Estimated by a model fitted to DFT

At the surrogate HSE06 level, Te migration by the vacancy mechanism in SiO2 [P3221] (α-quartz, on O's site, paired with a vacancy of O, charge 0) shows a migration barrier of 5.12 eV.

According to surrogate r2SCAN, Co migration by the interstitial mechanism in SiC [P63mc] (4H, charge +1) has a migration barrier of 2.21 eV.

According to ML-predicted HSE06, a Si-for-Zr substitution complexed with a F-for-O substitution (Si(Zr)–F(O)) in HfZrO₄ (HZO) [#7] (atomically ordered alloy) has an Eb for neutral defects (> 0 is attractive) of 0.71 eV.

According to surrogate r2SCAN, diffusion of interstitial Fe in MgO (magnesium oxide) (q = +1) has a migration barrier of 0.23 eV.

According to ML-HSE06, interstitial C complexed with a Si-for-Hf substitution (Cᵢ–Si(Hf)) in monoclinic hafnium oxide [#14] has an Eb for neutral defects (> 0 is attractive) of 2.19 eV.

According to surrogate HSE06, a Si-for-O substitution complexed with a P-for-Al substitution (Si(O)–P(Al)) in alpha-alumina has an Eb for P(Al)²⁺ + Si(O)⁰ -> (P(Al)-Si(O))²⁺ (> 0 is attractive) of 1.96 eV.

According to ML-HSE06, Y on La's site next to interstitial N in hexagonal La2O3 [P-3m1] (remark: shallow levels aren't counted) has a (+/2+) level relative to the valence band maximum of 1.96 eV.

According to ML-HSE06, a W-for-Zr substitution complexed with a Cl-for-O substitution (W(Zr)–Cl(O)) in monoclinic zirconia [#14] has an Eb for Fermi energy at the conduction band edge (> 0 is attractive) of 1.05 eV.

According to ML-estimated HSE06, a Ti-for-Al substitution complexed with a C-for-Al substitution (Ti(Al)–C(Al)) in AlN (aluminum nitride) has an Eb for neutral defects (> 0 is attractive) of 1.16 eV.

At the estimated HSE06 level, interstitial K complexed with interstitial H (Kᵢ–Hᵢ) in GaN (gallium nitride) (remark: shallow levels aren't counted) shows a (0/2+) level's depth below the conduction band minimum of 0.9 eV.

According to ML-predicted HSE06, Hf on Si's site next to interstitial Cl in diamond cubic Si [Fd-3m] (remark: shallow levels aren't counted) has a donor ionization energy (0/+) of 0 eV.

According to ML-estimated HSE06, a Nb-for-Hf substitution complexed with a Br-for-O substitution (Nb(Hf)–Br(O)) in HfSiO₄ (hafnium silicate) [#141] (remark: shallow levels aren't counted) has a (2-/0) level relative to the valence band maximum of 5.95 eV.